Estimates, from a fitted model

Columns: ML-estimated elastic modulus [GPa]; ML-estimated heat conductivity [W/(m K)]
SnH2C3Se: 19 2.4
Fe4Sc: 170 20
Ti3Si0.87Ge0.13C2: 330 36
Hf0.3Ti0.7: 120 18
La0.6Ce0.4Co2P2: 210 4.5
Ti0.9Ce0.1C0.95: 390 25
Ag2TeN: 43 7.3
Ga3Sb: 72 19
NCl9C3: 11 1.6
beryllium diphosphide (Pna21): 160 38
Co0.95Ni0.05: 210 90
Ga0.5174In0.0216Nb3Te4 (P63/m): 100 1.6
LiNiAs (P4/nmm): 74 12
Dy6TiFe2Si6O25: 170 2.7
Zr0.2Ti0.8 (P63/mmc): 100 16
LiErSi (P4/nmm): 120 2.8